Surrogate-model predictions

1. ThIr5(0001)/Ti8C5(0001) interface: ML-estimated r2SCAN+rVV10 interfacial work of separation 6.34 J/m^2
2. Cu(111)/TiTc(100) interface: ML-estimated r2SCAN+rVV10 interfacial work of separation 3.51 J/m^2
3. Cs2HgO2(001)/SrCuAs(10-10) interface: ML-estimated r2SCAN+rVV10 interfacial work of separation 0.61 J/m^2
4. TbHg(110)/ZnF2(110) interface: ML-estimated r2SCAN+rVV10 (remark: this method failed a lab check: work of separation) interfacial work of separation 2.02 J/m^2
5. RuO2(100)/TaN(11-20) (P-62m) interface: ML-estimated r2SCAN+rVV10 interfacial work of separation 2.06 J/m^2
6. NiMnSb(110)/polar orthorhombic ZrO2(110) interface: ML-estimated r2SCAN+rVV10 (remark: this method failed a lab check: work of separation) interfacial work of separation 1.62 J/m^2
7. CoSn2(110)/rock-salt NbN(100) interface: ML-estimated r2SCAN+rVV10 interfacial work of separation 1.27 J/m^2
8. Ni3P(110)/Ti3AlC(100) interface: ML-estimated r2SCAN+rVV10 interfacial work of separation 3.84 J/m^2
9. HoHg(110)/Li3Sb(110) interface: ML-estimated r2SCAN+rVV10 (remark: this method failed a lab check: work of separation) interfacial work of separation 1.35 J/m^2
10. Immm Sr2PdO3(001) on I4/m Ga2Te5(121): ML-estimated r2SCAN+rVV10 interfacial work of separation 0.63 J/m^2
11. R-3m LiPb(10-11) on F-43m AlP(110): ML-estimated r2SCAN+rVV10 (remark: this method failed a lab check: work of separation) interfacial work of separation 0.94 J/m^2
12. Cc Cu2GeSe3(010) on I-42d CuAlSe2(101): ML-estimated r2SCAN+rVV10 interfacial work of separation 0.52 J/m^2
13. Pt(001) on Ti-ended Ti5Si3(0001) (Mn5Si3 structure): ML-estimated r2SCAN+rVV10 (remark: this method has passed no lab check, and failed one on pairs that react) interfacial work of separation 5.86 J/m^2
14. Ti5Se4(100)/Co2AlSi2(0001) interface: ML-estimated r2SCAN+rVV10 interfacial work of separation 1.23 J/m^2
15. YB12(110)/rhombohedral LaAlO3(11-20) interface: ML-estimated r2SCAN+rVV10 (remark: this method failed a lab check: work of separation) interfacial work of separation 2.42 J/m^2
16. β-Co(110)/Sc3InN(111) interface: ML-estimated r2SCAN+rVV10 interfacial work of separation 3.69 J/m^2
17. La2BiO2(101)/NaLuS2(10-14) interface: ML-estimated r2SCAN+rVV10 (remark: this method failed a lab check: work of separation) interfacial work of separation 0.92 J/m^2
18. trigonal Si3N4(10-10)/AlInP2(112) [zincblende (110)] interface: ML-estimated r2SCAN+rVV10 interfacial work of separation 1.96 J/m^2
19. Ag2ZnSnS4(001)/Sr3As4(010) interface: ML-estimated r2SCAN+rVV10 interfacial work of separation 0.84 J/m^2
20. FeSi-structured CoSi(110)/Rh(111) interface: ML-estimated r2SCAN+rVV10 (remark: this method has passed no lab check, and failed one on pairs that react) interfacial work of separation 4.18 J/m^2
21. P-3m1 Sm2O2Se(01-11) on Fddd Sc2S3(001): ML-estimated r2SCAN+rVV10 interfacial work of separation 0.71 J/m^2
22. LaH2(111)/tetragonal PbTiO3(100) interface: ML-estimated r2SCAN+rVV10 (remark: this method failed a lab check: work of separation) interfacial work of separation 1.61 J/m^2
23. P63/mmc Nb4AlC3(0001) on P63/mmc WSe2(0001): ML-estimated r2SCAN+rVV10 (remark: this method failed a lab check: work of separation) interfacial work of separation 1.22 J/m^2
24. IrGe4(0001)/Ba3Nb2O8(0001) interface: ML-estimated r2SCAN+rVV10 (remark: this method failed a lab check: work of separation) interfacial work of separation 0.73 J/m^2
25. calcium hexaboride-structured LaB6(111)/TiN(001) interface: ML-estimated r2SCAN+rVV10 (remark: this method has passed no lab check, and failed one on pairs that react) interfacial work of separation 0.96 J/m^2
26. MgCu2(111)/MgO2H2(0001) interface: ML-estimated r2SCAN+rVV10 (remark: this method failed a lab check: work of separation) interfacial work of separation 0.91 J/m^2
27. Ba3P4(010)/SrF2(110) interface: ML-estimated r2SCAN+rVV10 interfacial work of separation 0.65 J/m^2
28. Th(100)/ZnSe2(110) interface: ML-estimated r2SCAN+rVV10 (remark: this method failed a lab check: work of separation) interfacial work of separation 3.21 J/m^2
29. Cu15Si4(100)/FePt(001) interface: ML-estimated r2SCAN+rVV10 interfacial work of separation 4.25 J/m^2
30. P63mc AlN(0001)A on I41/amd TbVO4(100): ML-estimated r2SCAN+rVV10 interfacial work of separation 1.76 J/m^2
31. ZrNi3(10-10)/Ti(0001) interface: ML-estimated r2SCAN+rVV10 interfacial work of separation 5.11 J/m^2
32. Cu3TaTe4(110)/Cu2CdSiTe4(110) interface: ML-estimated r2SCAN+rVV10 interfacial work of separation 0.56 J/m^2